Machine-learning estimates for materials that may not exist (not first-principles results):

ML-r²SCAN+U+rVV10 run on Co2F5 (#2) finished: estimated energy band gap = 1.05 eV
ML-r2SCAN meta-GGA run on Ag3Au3In (Imm2) finished: estimated energy band gap = 0.00 eV
ML-r2SCAN meta-GGA run on Hg2BiNa3O6 (#12) finished: estimated energy band gap = 0.93 eV
ML-r2SCAN meta-GGA run on Y5V2ZrSi2 (#127) finished: estimated energy band gap = 0.00 eV
ML-r²SCAN+rVV10 run on Na2InTe3 (Imm2) finished: estimated energy band gap = 0.00 eV
ML-r²SCAN+rVV10 run on Sn4Mn3GeTe12 (#12) finished: estimated energy band gap = 0.00 eV
ML-r2SCAN meta-GGA run on Ca2ZrScP2 (#107) finished: estimated energy band gap = 0.00 eV
ML-r2SCAN meta-GGA run on ZnBeTa10 (#123) finished: estimated energy band gap = 0.00 eV